Predictions of a model fitted to DFT (not calculations)

Compound, Space group, System, Functional, Remark, Result
K2In2As3, P21/c, -, ML-r2SCAN+rVV10 shifted to the HSE06 gap, -, direct optical absorption coefficient α at λ = 589 nm 9.3 per μm
Li4CoRuO4F8, Pnma, -, ML-r2SCAN+rVV10, -, estimated band gap volume deformation potential 0.35 eV
PbSnO2F4, P-1, -, ML-r²SCAN, -, Debye temperature from the mean lattice vibrational frequency 554 K
Li2Ge3Se3I8, I-42m, -, ML-r2SCAN+rVV10 shifted to the HSE06 gap, -, direct optical absorption coefficient α at λ = 589 nm 0.0 per μm
beryllium arsenide, I-42d, -, ML-r²SCAN, -, F_vib(298 K) 35 meV per atom
Ta12PtGe3, Pm-3m, -, ML-r²SCAN, -, absorptive part ε2 of the interband dielectric function averaged from 800 to 2500 nm 46.6
La3SbSe6, P63/mcm, -, ML-r2SCAN+rVV10, -, theoretical density 5.87 g/cm3
Co2P2O5, P-1, -, ML-r2SCAN+U and HSE06, -, frequency of the highest polar LO mode 1131 1/cm
yttrium oxyorthogermanate, P21/c, -, ML-r²SCAN, -, average longitudinal optical (LO) phonon energy 63.9 meV
Lu2Mo4O15, P21/c, -, ML-r²SCAN, -, "estimated smallest direct band-gap energy Eg,dir 3.74 eV"
CaCuBi, Pnma, -, ML-r²SCAN, -, cell volume per atom 24.0 Å³/atom
LiScTiAg3Au16, P4/mmm, -, ML-r²SCAN, -, "ε″ (interband, 5 eV) 5.40"
CaInGe6, Pmm2, -, ML-r²SCAN, -, interconnect figure of merit ρλ 22.5 ×10⁻¹⁶ Ω m²
CeNi2O4Br(110) surface, C2/c, -, ML-r2SCAN+U, -, offset of occupied surface levels above the VB edge 0.188 eV
Ba3SrSi4H6I9, C2/c, -, ML-r2SCAN+rVV10, -, "estimated direct gap Eg,dir with spin-orbit coupling included 1.98 eV"
YNi2GeC, Cmcm, -, ML-r²SCAN, -, ρ0λ along the best axis 12.2 ×10⁻¹⁶ Ω m²
Y3Zn2Si3, Cmcm, -, ML-r²SCAN, -, reflectance at the dip 42.7 %
SrGa2P2O7, R32, -, ML-r2SCAN shifted to the HSE06 gap, -, estimated offset of the absorption onset above the band gap 0.166 eV
hexagonal LaCu2 (10-10)/hexagonal Nb3S4 (10-10) junction, -, -, ML-r2SCAN+rVV10, -, work function of the film minus that of the substrate -0.26 eV
Sc3AlO6, Cmc21, V_{Sc} defect, ML-HSE06, further charges may be stable, charge-state transition level (−/0) under the CBM 4.52 eV
Tl4Co2Br3Cl3F2, Immm, -, ML-r2SCAN + SOC, -, r2SCAN+SOC band gap 1.63 eV
YAlWO6, P-31c, temp. 300 K, ML-r²SCAN, -, CV 2.56 MJ/(m³ K)
Pt2CrTiO6, P2/m, -, ML-r2SCAN+U, -, density of states at the Fermi level 0.147 per eV per atom
Ni4Ge8IrPd, C2/m, -, ML-r²SCAN, -, product of resistivity and electron mean free path along the least favourable axis 28.5 ×10⁻¹⁶ Ω m²